Rough figures, taken from calculations and perturbed at random.

We report the approximate DFT-HSE06 metastable acceptor ionization energy (0/1-) for an O–O defect pair (O<sub>i</sub>–O<sub>i</sub>) in ordered Hf<sub>0.5</sub>Zr<sub>0.5</sub>O<sub>2</sub> (Pc, monoclinic, compositionally ordered alloy) as about 2.89 eV.
For magnesium occupying Ge or Si lattice sites at the interface of Si<sub>0.75</sub>Ge<sub>0.25</sub> on (001)-oriented silicon (1.69·10¹⁴ at./cm²) (remark: the alloy is an ordered stand-in), the ΔE (substituting for Si in Si atomic layer 2, relative to the main interface site) expected from approximate DFT-r2SCAN is 0.2 eV.
The entry for C on Al's site next to a vacancy of O in alpha-Al2O3 (R-3c) (remark: C_Al–v_O(-1) can rearrange into a lower defect; C_Al–v_O(-2) can rearrange into a lower defect; C_Al–v_O can rearrange into a lower defect) records the approximate DFT-HSE06 (1-/2-) defect level below the bottom of the conduction band as about 0.90 eV.
Applied to the interface of Si<sub>0.4375</sub>Ge<sub>0.5625</sub> with Si<sub>0.75</sub>Ge<sub>0.25</sub>, coherently strained to (001)-oriented Si<sub>0.75</sub>Ge<sub>0.25</sub>, approximate HSE06 with spin–orbit coupling gives the valence band lineup (Si<sub>0.4375</sub>Ge<sub>0.5625</sub> measured from Si<sub>0.75</sub>Ge<sub>0.25</sub>) as 0.07 eV.
With exchange and correlation described by approximate r2SCAN+rVV10 with HSE06 band edges, the conduction band lineup (AlP measured from AlSb) for F-43m AlP(110) on F-43m AlSb(110) is 0.16 eV.
